Estimates, from a fitted model

Columns: ML-estimated highest phonon frequency [cm⁻¹]; ML-estimated volume per atom [Å³]; ML-estimated shear modulus G [gigapascals]; ML-estimated bulk modulus [GPa]; ML-estimated formation enthalpy [eV/atom]
NiKSb: 260 27.6 15 31 -0.34
Zr28H18O2F2: 1200 14.19 49 120 -0.8
Fe$_{2.72}$Al$_{0.03}$Ga$_{0.09}$O$_4$: 670 10.19 72 200 -1.7
IrSr: 220 26.7 24 66 -0.20
Pb$_{0.5}$P$_{0.72}$Tc$_{0.5}$Co$_{0.28}$O$_3$: 1200 13.16 34 66 -1.9
CdSc$_2$O$_4$: 640 12.75 61 170 -3.2
MgBa$_2$SeO$_6$: 730 12.95 73 130 -2.5
PFeMoO7: 1200 13.46 31 64 -2.1
Dy$_2$S$_{2.97}$Se$_{0.03}$: 340 22.1 39 90 -2.3
Tb$_2$CuSi$_4$O$_{12}$: 1100 12.71 49 100 -3.1
CaB$_5$S$_7$F$_3$: 1200 19.25 11 19 -1.4
SiAu$_2$Cl: 410 20.9 11 46 -0.32
CaGeWO6: 880 12.27 57 120 -2.5
AgKN$_2$: 1500 19.56 14 25 0.16
magnesium bromide chloride (MgBrCl): 350 24.6 12 23 -2.0
iron trihydride (FeH$_3$): 1800 5.73 90 110 0.08